Estimates from a network trained on simulations for known or invented materials (not calculations).

ML-r2SCAN run on a-SiO₂/a-HfO₂ interface with La–W oxide interlayer (cation ratio 50:50, total cation dose 10.9×10¹⁴ cm⁻²) (remark: a learned potential made the glass; this method failed a lab check; the HfO2 is largely crystalline) finished: threshold voltage shift ΔVth = -0.418 V
ML-r2SCAN run on a-SiO₂/a-HfO₂ interface with Yb–Sm oxide interlayer (cation ratio 75:25) (remark: a learned potential made the glass; this method failed a lab check; the HfO2 is largely crystalline) finished: threshold voltage shift ΔVth = -0.323 V
ML-r2SCAN run on a-SiO₂/a-HfO₂ interface with Mg–Rb oxide interlayer (cation ratio 50:50) (remark: a learned potential made the glass; this method failed a lab check; the HfO2 is largely crystalline) finished: threshold voltage shift ΔVth = -1.282 V
ML-r2SCAN run on amorphous SiO2/HfO2 with an oxide layer of 50% B and 50% P (remark: a learned potential made the glass; this method failed a lab check; the HfO2 is largely crystalline) finished: threshold voltage shift ΔVth = -0.355 V